Estimates, from a fitted model

# ML-estimated energy gap [eV]; ML-estimated heat of formation [eV/atom]; ML-estimated bulk modulus [GPa]
P0.8As0.2: 0.28 -0.04 29.9
In0.8Ga0.2CuSe2: 1.1 -0.53 58
LiCdN [F-43m]: 1.0 -0.20 100
YCu2.97Ag0.03Se3: 0.9 -0.9 64
KSb(GeS3)2: 2.5 -0.60 20.5
In0.74P0.26Ga0.5As0.5: 0.72 -0.25 57
SiAg8Se6: 1.1 -0.23 48.0
Rb3Bi1.12Sb0.88Br9: 2.3 -1.3 14.5
Sr(AgS)3: 1.7 -0.80 52
In0.1Ga0.9P: 2.2 -0.50 84
RbBa2Cl5: 7.6 -2.8 24.4
RbScCdS3: 2.7 -1.6 36.9
Rb2SnPd3S6: 1.5 -0.75 24.2
Co(SbSe2)2: 0.61 -0.30 31.7
CsEuV4O12: 2.3 -2.7 60
Ba2MgAg2(SeO)2: 2.0 -1.9 62